Task: estimate the ML-DFT-r2SCAN result for Ti2Be(01-12) (No. 160).
Answer: surface formation energy 2.27 J/m2

Task: estimate the ML-DFT-r2SCAN result for Ca3Al3NbSi2O14 (P321) (remark: without LO-TO splitting).
Answer: maximum zone-center phonon frequency (no LO-TO splitting) 1014 1/cm

Task: estimate the ML-DFT-r2SCAN result for CsSbIF3 (No. 1) (remark: without LO-TO splitting).
Answer: maximum zone-center phonon frequency (no LO-TO splitting) 526 1/cm

Task: estimate the ML-r2SCAN+rVV10 result for Ca4Sc6O13 (No. 51).
Answer: heat of formation -3.66 eV/atom

Task: estimate the ML-r2SCAN+rVV10 result for RaGe2O5(0 0 1) (No. 64).
Answer: IP 4.99 eV

Q: What does ML-DFT-r2SCAN give for Nb5IrPt4 (No. 123)?
A: The estimated energy gap is 0.00 eV.

Task: estimate the ML-r2SCAN+D3 result for a-In6As37Se47S10 (remark: a learned potential made the glass).
Answer: formation energy per atom (ΔEf) -0.10 eV/atom

Q: What does ML-HSE06 with spin-orbit coupling where it matters, averaged at 300 K, over all directions give for YBi6SbS12 (P21/m)?
A: The average hole effective mass (HSE06) is 1.19 m_0.

Task: estimate the ML-DFT-r2SCAN result for a neutral Y vacancy in Y4Ge7 (C2/m) (Y-rich).
Answer: defect formation enthalpy ΔHf 3.40 eV

Task: estimate the ML-r2SCAN+rVV10 result for amorphous Ti66Mg34 oxide (remark: a learned potential made the glass).
Answer: modulus of elasticity 124 GPa

Task: estimate the ML-r2SCAN+rVV10 result for amorphous 36.1La2O3·39.5ZrO2·24.5HfO2 (remark: a learned potential made the glass).
Answer: material density 6.56 g/cc

Task: estimate the ML-r2SCAN on a learned potential's paths result for Rb vacancy (V_Rb) diffusion in Rb2La2USn2O9 (No. 139) (ion charge: 1, path: the easiest).
Answer: E_mig 1.07 eV

Task: estimate the ML-DFT-HSE06 result for a H interstitial in As2O5 (No. 19) (remark: further charges may be stable).
Answer: transition level ε(1+/0) measured from the VBM 3.59 eV

Task: estimate the ML-r2SCAN+U result for Na9V2Cu9O15 (No. 2) (T/K = 300).
Answer: lattice thermal conductivity κl in the absence of isotopic disorder 2.13 W m-1 K-1

Task: estimate the ML-HSE06+SOC result for the interface of Cd0.125Zn0.875Se with GaP0.4375As0.5625, (001) orientation, at the in-plane lattice constant of In0.25Al0.75As (remark: this method failed a lab check).
Answer: conduction band step from Zn0.875Cd0.125Se to GaAs0.5625P0.4375 0.14 eV

Q: What does ML-DFT-r2SCAN give for the (111) surface of Nd2CoTiO6 (P21/c) (remark: 4f levels left out)?
A: The IP is 4.93 eV.